# Machine-learning estimates for known or invented materials (not calculations)

HgPtF6 (R-3m), (10-10) surface, from the bulk band edges / ML-r²SCAN / ionization energy 8.83 eV
BaCu3Ni4(P2O7)4 (P2), (10-1) surface, from the bulk band edges / ML-HSE / ionization energy 7.89 eV
HgS (111) (F-43m), from the bulk band edges / ML-r²SCAN / ionization energy 5.71 eV
F3K2NbO2 (012) (Pnma), from the bulk band edges / ML-HSE / ionization energy 6.79 eV
BaCa2O9Sn3 (010) (P-1), from the bulk band edges / ML-HSE / ionization energy 6.53 eV
CsMnF4·H2O (11-1) (C2/c), from the bulk band edges / ML-r²SCAN+U / ionization energy 5.81 eV
C17H13NO4 (30-1) (P21), from the bulk band edges / ML-r²SCAN / ionization energy 5.68 eV
AgNO5V (10-2) (P21/m), from the bulk band edges / ML-HSE / ionization energy 7.50 eV
BaBeO2 (001) (Pna21), from the bulk band edges / ML-HSE / ionization energy 4.55 eV
F7Sc2Tl (201) (Cmmm), from the bulk band edges / ML-r²SCAN / ionization energy 7.97 eV
O3SnZr (100) (P21/m), from the bulk band edges / ML-r²SCAN / ionization energy 5.18 eV
Ca2NbO6Y (010) (P21/c), from the bulk band edges / ML-r²SCAN / ionization energy 6.58 eV